Machine-learning estimates, not calculations

S hopping via vacancies in SiC (P63mc) (4H, on C's site, paired with a vacancy of C, charge 0) was studied in ML-estimated r2SCAN, where its kinetic barrier to long-range diffusion equals 4.06 eV.
The nearest-neighbour pair of O substituting for N and the Cl_i defect in w-AlN was studied in ML-HSE06 (remark: shallow levels aren't counted), where its position of the +1/0 level above the VBM equals 2.14 eV.
A Cu interstitial beside a Cl atom occupying an O site in monoclinic ZrO2 was studied in ML-estimated HSE06, where its complex binding energy with E_F at the conduction band's bottom equals 0.58 eV.
Within surrogate HSE06, a nearest-neighbor pair of Se replacing an O atom and B on the Ti site in rutile TiO2 is found to have a reaction energy gain for B_Ti(-1) + Se_O(0) → B_Ti–Se_O(-1) of 0.87 eV.
Within ML-estimated HSE06, a complex of a Na atom occupying a Hf site and a Li_i interstitial in Hf0.5Zr0.5O2 in hafnia's polar orthorhombic form, with Hf and Zr in alternate (001) planes (remark: shallow levels aren't counted) is found to have a transition level above valence band (+1/0) of 0.8 eV.
Within surrogate HSE06, C on O's site next to O on Sr's site in antiferrodistortive SrTiO3 is found to have a binding energy of the pair in charge state +4 of 2.73 eV.
The nearest-neighbour configuration of an interstitial N atom and interstitial Cr in c-Si was studied in ML-predicted HSE06 (remark: shallow levels aren't counted), where its energy of the +1/0 transition below the conduction band bottom equals 0.72 eV.
Sn on B's site next to interstitial F in bulk hexagonal BN was studied in ML-estimated HSE06, where its pair binding energy at total charge -1 equals 1.14 eV.
A complex of C in place of one O atom and Cd in place of one La atom in hexagonal La2O3 was studied in ML-predicted HSE06 (remark: shallow levels aren't counted), where its position of the -1/-2 level above the VBM equals 3.41 eV.
A complex of a P_N substitution and a Ni interstitial in wurtzite GaN was studied in surrogate HSE06, where its binding energy (positive if they attract) (between neutral defects) equals 0.26 eV.
Within surrogate HSE06, Br substituting for O paired with Cl replacing an O atom in Cu2O (Pn-3m) (remark: shallow levels aren't counted) is found to have a (+2/0) level measured from the valence band maximum of 0.85 eV.
One Fe atom in place of a host Al atom as a nearest neighbour of a single Ca atom replacing Al in corundum (Al2O3) was studied in ML-HSE06, where its reaction energy gain for Ca_Al(+1) + Fe_Al(+1) → Ca_Al–Fe_Al(+2) equals 0.47 eV.
Se(i) [0] in GaP (zinc-blende) was studied in ML-estimated r2SCAN, where its migration energy equals 0.95 eV.
Within estimated HSE06, P on Mg's site next to S on O's site in rock-salt MgO is found to have a binding energy, neutral complex from neutral partners of 1.22 eV.
Within surrogate HSE06, O occupying one C site immediately neighbouring an interstitial K atom in cubic diamond (C) (remark: shallow levels aren't counted) is found to have a thermodynamic charge transition level (+1/0) from the valence band of 2.34 eV.
A complex of Mn at a Ga site and Re in place of one Ga atom in GaSb-I was studied in surrogate HSE06, where its binding energy at E_F = mid-gap equals 0.36 eV.